Values estimated by a neural network for known or invented materials.

With ML-HSE06, we obtain for Rb2MoP2S6 in Pnma an estimated band gap of 1.8 eV.
Calculations on CsBa₂PaS₅ in Immm with ML-G0W0 with spin-orbit coupling yield an estimated band gap of 3.1 eV.
Calculations on Cr₃CoTe₃Se₄O in P3m1 with ML-HSE06 yield an estimated band gap of 0.0 eV.
Calculations on K₂CaMgAs₂ in P-4m2 with ML-HSE06 yield an estimated band gap of 2.0 eV.